Surrogate-model predictions for possibly hypothetical materials (not simulated directly).

ML-r2SCAN run on Mg5Tl3 (10-12) surface [P63/mcm] finished: vacuum work function = 3.8 eV
ML-r2SCAN run on Sc5Ge2Bi (211) surface [I4/mcm] finished: vacuum work function = 3.4 eV
ML-r2SCAN+rVV10 run on YRu3B2 (10-10) surface [P6/mmm] finished: vacuum work function = 3.9 eV
ML-r2SCAN run on Zn3In2C3 (301) surface [I4/mmm] finished: vacuum work function = 4.1 eV
ML-r2SCAN run on Th6Te (101) surface [Pnma] finished: vacuum work function = 3.2 eV
ML-r2SCAN+rVV10 run on HfW (100) surface [Fd-3m] finished: vacuum work function = 3.8 eV
ML-r2SCAN run on Al3B (10-13) surface [P-6m2] finished: vacuum work function = 4.1 eV
ML-r2SCAN run on Mg3NbRh4 (013) surface [Pmmm] finished: vacuum work function = 4.3 eV